# Output of a DFT surrogate

When Mg2RhAu (Fm-3m, cubic) is calculated with ML-r2SCAN meta-GGA, the sunlight absorbed by an opaque piece is 30.7 %. We ran ML-r2SCAN meta-GGA on RhPt7Ge3 (Cm, monoclinic) and found that its sunlight absorbed by an opaque piece is 38.7 %. When Ti2Ga2IrPt3C4 (C2/c) is calculated with ML-r2SCAN meta-GGA, the sunlight absorbed by an opaque piece is 46.4 %. We ran ML-r2SCAN meta-GGA on Pd9In2Sb (P4/mmm) and found that its sunlight absorbed by an opaque piece is 35.9 %. We ran ML-r2SCAN meta-GGA on SrAs4 (C2/m, monoclinic) and found that its sunlight absorbed by an opaque piece is 62.9 %. We ran ML-r2SCAN meta-GGA on ZrGaPd6 (I4/mmm, tetragonal) and found that its sunlight absorbed by an opaque piece is 41.9 %. We ran ML-r2SCAN meta-GGA on YAlGa6 (Cmcm) and found that its sunlight absorbed by an opaque piece is 21.1 %. We ran ML-r2SCAN meta-GGA on Y3Ni8Cu (R3m, rhombohedral) and found that its sunlight absorbed by an opaque piece is 37.9 %. We ran ML-r2SCAN meta-GGA on LaY4Au5 (P4/mmm, tetragonal) and found that its sunlight absorbed by an opaque piece is 37.4 %. We ran ML-r2SCAN meta-GGA on Mn5Al6CuRh3Au9 (Cmcm, orthorhombic) and found that its sunlight absorbed by an opaque piece is 37.8 %. When SrPtAl (Pnma, orthorhombic) is calculated with ML-r2SCAN meta-GGA, the sunlight absorbed by an opaque piece is 41.4 %. We ran ML-r2SCAN meta-GGA on CaLa3Zn2 (Pmc21, orthorhombic) and found that its sunlight absorbed by an opaque piece is 36.5 %. When Ir3Pt (R-3m, rhombohedral) is calculated with ML-r2SCAN meta-GGA, the sunlight absorbed by an opaque piece is 18.5 %. We ran ML-r2SCAN meta-GGA on Pd3CuSb (P21/m, monoclinic) and found that its sunlight absorbed by an opaque piece is 36.6 %. When TaNi5Be2 (P4/mmm, tetragonal) is calculated with ML-r2SCAN meta-GGA, the sunlight absorbed by an opaque piece is 40.1 %. When Au2Cu4Ga3Al (P-4m2, tetragonal) is calculated with ML-r2SCAN meta-GGA, the sunlight absorbed by an opaque piece is 25.4 %. When FePd5Pt9W (C2221, orthorhombic) is calculated with ML-r2SCAN meta-GGA, the sunlight absorbed by an opaque piece is 27.3 %. When Se5GaAs (P4/mmm, tetragonal) is calculated with ML-r2SCAN meta-GGA, the sunlight absorbed by an opaque piece is 44.5 %. We ran ML-r2SCAN meta-GGA on Ca3LaZn4 (P4/mmm, tetragonal) and found that its sunlight absorbed by an opaque piece is 33.5 %. When Ta2Cu3Ni3 (Pmmm) is calculated with ML-r2SCAN meta-GGA, the sunlight absorbed by an opaque piece is 40.8 %. When Ca3Rh2In7 (Cmmm, orthorhombic) is calculated with ML-r2SCAN meta-GGA, the sunlight absorbed by an opaque piece is 34.4 %. When Zr2GePt (Amm2, orthorhombic) is calculated with ML-r2SCAN meta-GGA, the sunlight absorbed by an opaque piece is 46.2 %. We ran ML-r2SCAN meta-GGA on CaSiAgGe (F-43m, cubic) and found that its sunlight absorbed by an opaque piece is 40.8 %. We ran ML-r2SCAN meta-GGA on CrAu2Rh4 (R-3m, rhombohedral) and found that its sunlight absorbed by an opaque piece is 25.3 %.